## LaMg4Ir2Rh4 in P-31m
ML-r2SCAN meta-GGA results
imaginary part of the interband dielectric function at 3 eV: 11

## GaSnSbO6 in Pnc2, at T = 300 K
ML-r2SCAN meta-GGA results
frequency below which phonons contribute 90% of κL: 192 cm-1

## YAu6Sn in C2/m
ML-r2SCAN meta-GGA results
real part of the dielectric function at 633 nm: -16

## In4GeS8 in R3m
ML-r2SCAN meta-GGA results
C33: 91 GPa